Rough figures, taken from calculations and perturbed at random

| crystal | symmetry | case | method | remark | result |
|---|---|---|---|---|---|
| α-gallium nitride | - | Cd-vacancy pair (Cd_{Ga}–Va_{Ga}) | approximate hybrid DFT (HSE06) | Cd_Ga–v_Ga(+2) can rearrange into a lower defect; the host may rearrange around Cd_Ga–v_Ga(+2); Cd_Ga–v_Ga can rearrange into a lower defect | binding energy for Cd_{Ga}⁺ + Va_{Ga}⁺ ⇌ (Cd_{Ga}–Va_{Ga})²⁺ (isolated defects minus complex) 2.51 eV |
| wurtzite BeO | P63mc | B on Be's site next to interstitial H | approximate hybrid DFT (HSE06) | - | binding energy for B_{Be}⁻ + Hᵢ⁻ ⇌ (B_{Be}–Hᵢ)²⁻ (isolated defects minus complex) 0.88 eV |
| 4H-silicon carbide | - | As-N pair (As_{Si}–N_{C}) | approximate hybrid DFT (HSE06) | - | binding energy for As_{Si}⁺ + N_{C}⁺ + 2 e⁻ ⇌ (As_{Si}–N_{C})⁰ (isolated defects minus complex) 1.27 eV |
| α-quartz silica | - | Mg-F pair (Mg_{Si}–Fᵢ) | approximate hybrid DFT (HSE06) | Mg_Si–F_i(0) can rearrange into a lower defect; Mg_Si–F_i can rearrange into a lower defect; the host may rearrange around Mg_Si(0); F_i can rearrange into a lower defect | binding energy for neutral defects (isolated defects minus complex) 1.9 eV |
| beta-gallium oxide | C2/m, #12 | F-Mg pair (F_{O}–Mg_{Ga}) | approximate hybrid DFT (HSE06) | - | (+/0) CTL below the CBM 3.95 eV |
| bixbyite indium oxide | Ia3̄, #206 | Ga-Ti pair (Ga_{In}–Ti_{In}) | approximate hybrid DFT (HSE06) | - | (2+/+) CTL above the VBM -0.02 eV |
| monoclinic hafnium oxide | - | W-H pair (W_{Hf}–Hᵢ) | approximate hybrid DFT (HSE06) | some electrons of W_Hf–H_i(-2) may be the host's own; some electrons of W_Hf–H_i(-3) may be the host's own | (2-/3-) CTL above the VBM 5.06 eV |
| wurtzite aluminum nitride | - | C-Y pair (C_{N}–Y_{Al}) | approximate hybrid DFT (HSE06) | C_N–Y_Al(+4) may not be converged; C_N(+4) may not be converged | binding energy for C_{N}⁴⁺ + Y_{Al}⁰ ⇌ (C_{N}–Y_{Al})⁴⁺ (isolated defects minus complex) 1.18 eV |
| CdTe | F-43m | As migration by the interstitial mechanism, zinc-blende, charge -1 | approximate hybrid DFT (HSE06) | - | migration energy (Em) for three-dimensional transport 0.58 eV |
| anatase TiO2 | I41/amd | Mg on Ti's site next to Y on Ti's site | approximate hybrid DFT (HSE06) | the host may rearrange around Mg_Ti–Y_Ti(+1); a lower state of Mg_Ti–Y_Ti(+1) may be missing; the host may rearrange around Y_Ti(+1) | binding energy for Mg_{Ti}⁰ + Y_{Ti}⁺ ⇌ (Mg_{Ti}–Y_{Ti})⁺ (isolated defects minus complex) 0.88 eV |
| hexagonal La2O3 | P-3m1 | Sr on La's site next to Sr on La's site | approximate hybrid DFT (HSE06) | the host may rearrange around Sr_La–Sr_La(+1); a lower state of Sr_La–Sr_La(+1) may be missing; the host may rearrange around Sr_La–Sr_La(0) | (+/0) CTL above the VBM 0.69 eV |
| InGaZnO4 | P2/m | Hf on In's site next to a vacancy of Ga, an ordered alloy | approximate hybrid DFT (HSE06) | Hf_In–v_Ga can rearrange into a lower defect; v_Ga can rearrange into a lower defect | binding energy for Hf_{In}⁺ + Va_{Ga}³⁻ ⇌ (Hf_{In}–Va_{Ga})²⁻ (isolated defects minus complex) 0.7 eV |
| cubic scandium oxide | - | vacancy-H pair (Va_{Sc}–Hᵢ) | approximate hybrid DFT (HSE06) | - | binding energy for Fermi level at the conduction band minimum (isolated defects minus complex) -0.28 eV |
| zinc-blende AlAs | F-43m | O on As's site next to a vacancy of As | approximate hybrid DFT (HSE06) | the host may rearrange around O_As–v_As(+1); the host may rearrange around O_As–v_As(0); O_As–v_As can rearrange into a lower defect | (+/0) CTL below the CBM 1.61 eV |
| ZrSiO4 | I41/amd | P on Si's site next to a vacancy of Zr | approximate hybrid DFT (HSE06) | the host may rearrange around P_Si–v_Zr(+1); P_Si–v_Zr can rearrange into a lower defect | (+/-) CTL below the CBM 5.08 eV |
| HZO | Pc, #7 | Mg-H pair (Mg_{Hf}–Hᵢ), an ordered alloy | approximate hybrid DFT (HSE06) | the host may rearrange around Mg_Hf–H_i(+1) | (+/-) CTL above the VBM 0.72 eV |